Values estimated by a neural network for known or invented materials (not first-principles results):

Compound  Space group  Functional  Average sound velocity [km s⁻¹]
BeSiAsP  Cc, #9  ML-r2SCAN meta-GGA  5.07
Hf2Ni4GaAl intermetallic  P-3m1, #164  ML-r2SCAN meta-GGA  3.05
Al2FeRu7Rh10  Pm-3m  ML-r2SCAN meta-GGA  3.96
Mg3HfPdZn3Ge  P-6m2, #187  ML-r2SCAN meta-GGA  2.75
Y8Ni8CuBi7 intermetallic  F-43m, #216  ML-r2SCAN meta-GGA  2.65
Ag2Ta4O11  C2/c  ML-r2SCAN meta-GGA  2.57
Ba2Au2SnP  P3m1  ML-r2SCAN meta-GGA  2.01
PSe4  P4/mcc  ML-r2SCAN+rVV10  1.79
La2NiZrO6 (lanthanum nickel zirconium oxide)  P21/c, #14  ML-r2SCAN+U  3.67
Ca6TiO8 (calcium titanium oxide)  Fm-3m, #225  ML-r2SCAN meta-GGA  5.38
Mg2ZnZrS5  Cmc21  ML-r2SCAN+rVV10  3.24
Sc5GeO5  C2/m  ML-r2SCAN meta-GGA  4.63
Rh4Zn3Cu intermetallic  R-3m, #166  ML-r2SCAN meta-GGA  3.01
Si10H18Cu3N4O16P4  P-1  ML-r2SCAN+rVV10  3.00
ZrSc9Si2S6  I-4m2  ML-r2SCAN meta-GGA  4.54
PtSnZn4  P4/mmm  ML-r2SCAN meta-GGA  1.74
CrIrF6  R-3  ML-r2SCAN+U  2.72
Cr2B (chromium boride)  Fm-3m, #225  ML-r2SCAN meta-GGA  5.77
Al2GaCu4P2SeO8  I-4, #82  ML-r2SCAN meta-GGA  3.06
Sn(PI6)2  Cmc21  ML-r2SCAN+rVV10  1.095
GeSbS3  R-3  ML-r2SCAN+rVV10  1.98
In3Zn2Ge  Cmmm  ML-r2SCAN meta-GGA  1.40
Cu2HgSnSeS3  Cm, #8  ML-r2SCAN meta-GGA  2.28
Ag2SnCr2S6 (silver tin chromium sulfide)  C2/m, #12  ML-r2SCAN meta-GGA  2.16
MgBi2Te2S2  R-3m  ML-r2SCAN+rVV10  1.95
TiGa2Ru4Pt intermetallic  P6/mmm, #191  ML-r2SCAN meta-GGA  3.21
Ba8In2As  C2/m  ML-r2SCAN meta-GGA  1.46
IrB3S6  P21/m, #11  ML-r2SCAN+rVV10  3.26
ZrPtCu intermetallic  Imma, #74  ML-r2SCAN meta-GGA  2.86
SrLaPd5Ge2 (strontium lanthanum palladium germanide)  P4/mmm, #123  ML-r2SCAN meta-GGA  2.07
Ti2Ag2P10Ir3Au  C2/m, #12  ML-r2SCAN meta-GGA  3.35
Th2Pd intermetallic  I4/mcm, #140  ML-r2SCAN meta-GGA  1.50